GaSb₀.₉₃₇₅As₀.₀₆₂₅–In₀.₅₆₂₅Al₀.₂₅Ga₀.₁₈₇₅As heterointerface, coherently strained to (001)-oriented InP by ML-HSE06 with spin–orbit coupling (remark: this method failed a lab check) -> CBO (In₀.₅₆₂₅Al₀.₂₅Ga₀.₁₈₇₅As relative to GaAs₀.₀₆₂₅Sb₀.₉₃₇₅) -0.62 eV
KSrScBr6 (space group P2) by ML-r2SCAN+rVV10 -> hole eff. mass 5.9 m0
Hf3Mo on amorphous Al2O3 with 4.5 O/nm² between them by ML-r2SCAN meta-GGA (remark: a learned potential made the glass; this method failed a lab check) -> effective metal work function 3.62 eV
monoclinic Ta₆AlCrSnRu₃ (space group P2/m), neutral Vac_Al, Al-rich by ML-r2SCAN meta-GGA -> ΔE_f 2.72 eV
Al2SnSiSe4 (space group I-42m), (102) surface, from the bulk band edges by ML-HSE06 hybrid DFT -> ionization potential 5.39 eV
RbPb2IO6 (space group P21/c), (010) surface by ML-r2SCAN meta-GGA -> ionization potential 5.55 eV
tetragonal Sr₁₀Si₆F (space group I-42m) by ML-HSE06 hybrid DFT -> predicted VBM–CBM gap 0.00 eV
hexagonal K₆WP₄ (space group P6₃mc), Hᵢ by ML-HSE06 hybrid DFT (remark: further charges may be stable) -> donor level (0/+1) above E_v 0.84 eV